Q: What does ML-r2SCAN give for crystalline Ta₃ZrN₄/a-ZrO₂, with 7 O/nm² at the interface (remark: a learned potential made the glass; this method failed a lab check)?
A: The effective work function of the metal on the dielectric is 4.45 eV.

Task: estimate the ML-r2SCAN result for crystalline chromium/a-HfSiO₄ (remark: a learned potential made the glass; this method failed a lab check).
Answer: effective work function of the metal on the dielectric 4.26 eV

Task: estimate the ML-r2SCAN result for crystalline Ca₃Ti/a-HfSiO₄ (remark: a learned potential made the glass; this method failed a lab check).
Answer: effective work function of the metal on the dielectric 3.63 eV

Q: What does ML-r2SCAN give for Sr₃Mg/a-HfO₂ (remark: a learned potential made the glass; this method failed a lab check)?
A: The effective work function of the metal on the dielectric is 3.22 eV.

Task: estimate the ML-r2SCAN result for Be3Ru on amorphous Al2O3 (remark: a learned potential made the glass; this method failed a lab check).
Answer: effective work function of the metal on the dielectric 3.73 eV

Q: What does ML-r2SCAN give for crystalline VWN₂/a-Al₂O₃ (remark: a learned potential made the glass; this method failed a lab check)?
A: The effective work function of the metal on the dielectric is 3.79 eV.

Task: estimate the ML-r2SCAN result for ZrTi/a-ZrO₂ (remark: a learned potential made the glass; this method failed a lab check).
Answer: effective work function of the metal on the dielectric 3.73 eV

Q: What does ML-r2SCAN give for crystalline AlHf/a-Al₂O₃, with 2 O/nm² at the interface (remark: a learned potential made the glass; this method failed a lab check)?
A: The effective work function of the metal on the dielectric is 3.60 eV.

Task: estimate the ML-r2SCAN result for Ag₃Mn/a-HfO₂, with 4.5 O/nm² at the interface (remark: a learned potential made the glass; this method failed a lab check).
Answer: effective work function of the metal on the dielectric 5.16 eV

Task: estimate the ML-r2SCAN result for IrV/a-SiO₂ (remark: a learned potential made the glass; this method failed a lab check).
Answer: effective work function of the metal on the dielectric 4.29 eV

Task: estimate the ML-r2SCAN result for InAl/a-SiO₂ (remark: a learned potential made the glass; this method failed a lab check).
Answer: effective work function of the metal on the dielectric 3.97 eV

Q: What does ML-r2SCAN give for Pt₃Co/a-Al₂O₃ (remark: a learned potential made the glass; this method failed a lab check)?
A: The effective work function of the metal on the dielectric is 5.24 eV.